# Predictions of a model fitted to DFT for possibly hypothetical materials

According to ML-r²SCAN, AlO in Imm2 (remark: without LO-TO splitting) has an ω_max(Γ) of 774 cm-1.
At the ML-r2SCAN+rVV10 with HSE06 band edges level, I4/mmm Sr3Ti2O7(001) on P-3m1 SnTe2(0001) shows a VBO (Sr₃Ti₂O₇ − SnTe₂) of -0.16 eV.
At the ML-r2SCAN with HSE06 band edges level, the MoB/β-Ga₂O₃(-201) contact (remark: this method failed a lab check) shows a barrier height ΦBn of 0.07 eV.
At the ML-r2SCAN+rVV10 level, a Si₂O(PO₄)₂(001) slab in No. 1 shows an IP of 8.91 eV.
At the ML-HSE06 level, a Li-for-Mg substitution in MgCdTe₂ in No. 156 (remark: further charges may be stable) shows a (0/−1) defect level above the top of the valence band of 0.16 eV.
According to ML-r2SCAN with HSE06 band edges, a Cr-for-Si substitution in MgGa₂SiAs₄ in No. 121 (remark: further charges may be stable) has a (0/−1) defect level above the top of the valence band of 0.92 eV.
According to ML-HSE06, a BaIn₂Te₂S₂(013) slab in No. 22 (from the bulk band edges) has an IP of 6.00 eV.
According to ML-r²SCAN, a Ca₂Mg₄CuPd₃Rh₂(121) slab in No. 71 has a work function Φ of 3.67 eV.
At the ML-r2SCAN with HSE06 band edges level, a N-for-O substitution in scandium arsenate in No. 141 (under the most favorable growth conditions for the defect) (remark: further charges may be stable) shows a formation energy ΔEf with the Fermi level at the center of the bandgap of 3.50 eV.
According to ML-r²SCAN, Li₂Ga₂Se₅ in No. 15 (remark: without LO-TO splitting) has an ω_max(Γ) of 318 cm-1.
According to ML-r2SCAN with HSE06's shift, germanium-antimony-selenium glass (11 at.% Ge, 52 at.% Sb and 37 at.% Se) (remark: a learned potential made the glass; this method failed a lab check) has a predicted Tauc band gap of 0.48 eV.
According to ML-r2SCAN, quasi-harmonic to first order, MnFePt₂ in No. 123 has an average linear CTE at 300 K (r2SCAN) of 10.7 ppm/K.
According to an ML model of a dielectric-dependent hybrid + SOC, NaSbO3/CaSnO3 on NdGaO3(001) (remark: this method failed a lab check) has a CBO (CaSnO₃ − NaSbO₃) of 1.86 eV.
At the ML-r²SCAN level, TaAg₂ in No. 139 shows a predicted VBM–CBM gap of 0.00 eV.
According to ML-HSE06, Si on Al's site in Al4C2SeS in I-4 (remark: further charges may be stable) has a (+1/0) defect level above the top of the valence band of 2.22 eV.
At the ML-r²SCAN level, AgIr on amorphous HfSiO4 (remark: a learned potential made the glass; this method failed a lab check) shows an EWF of 4.25 eV.
At the ML-r2SCAN+rVV10 level, the (310) surface of Nb3TiO in Pm-3m shows a surface energy per unit area of 2.38 J m-2.
According to ML-r²SCAN, Cu and Ge on each other's sites in Cu2GeS3 in Imm2 (charge: 0) has a ΔE for site exchange of a nearby atom pair of 1.49 eV.
According to an ML model of the study of a defect (r2SCAN, against HSE06's band edges), a Fe-for-Sb substitution in La₃Sb₅O₁₂ in No. 217 (remark: further charges may be stable) has a ΔEf of the defect at midgap under optimal growth conditions for its formation of 1.33 eV.
According to ML-r²SCAN, OsPdRuO₆ in No. 162 has a K0 of 193 GPa.
According to ML-r2SCAN+rVV10 with HSE06 band edges, CuZn(110) on top of YAlO₃(010) has a barrier height ΦBn of 3.85 eV.
According to ML-r²SCAN, the Nb/O-terminated diamond(111) contact has an interface energy per unit area of -5.68 J m-2.
According to an ML model of a dielectric-dependent hybrid + SOC, the BiScO₃–NaTaO₃ heterointerface, coherently strained to (001)-oriented KTaO₃ (remark: this method failed a lab check) has a CBO (NaTaO₃ − BiScO₃) of -0.27 eV.
At the ML-r2SCAN+rVV10 level, a cubic PbSe(100)/tetragonal SrNb₄O₆(001) stack (remark: this method failed a lab check) shows a work of separation per unit area of 0.95 J m-2.
At the ML-HSE06 + SOC level, the InₓGa₁₋ₓAs (x = 0.4375)–AlAs₁₋ₓSbₓ (x = 0.5) heterointerface, coherently strained to (001)-oriented GaSb (remark: this method failed a lab check) shows a VBO (In₀.₄₃₇₅Ga₀.₅₆₂₅As − AlAs₀.₅Sb₀.₅) of 0.19 eV.
According to ML-r²SCAN, a neutral Ge-site vacancy in SrCaGe in No. 62 (in the germanium-rich limit) has a formation energy of 3.29 eV.
At the ML-PBEsol level, the (201) surface of K₇O₂(PO₄) in No. 198 shows an IP of 1.97 eV.
At the ML-HSE06 level, a C₁₂H₁₆N₆NiO₂S₂(-121) slab in No. 2 (from the bulk band edges) shows an IP of 6.02 eV.
According to ML-r²SCAN, a Ga₂Ge₂AsTe(0001) slab in No. 164 has an IP of 4.94 eV.
At the ML-r²SCAN level, CsAsOF₄ in No. 14 (at a temperature of 300 K) shows a lattice thermal conductivity κ_pure of isotopically pure material of 0.59 W/(m·K).
According to ML-HSE06, P on B's site in MgSn(BO3)2 in R-3 (remark: further charges may be stable) has a (+1/0) defect level above the top of the valence band of 3.84 eV.
According to ML-r2SCAN+rVV10, B-Sr-Si-O glass (cation ratio B:Sr:Si = 75:14:11) (remark: a learned potential made the glass) has a mass density of 2.52 g/cc.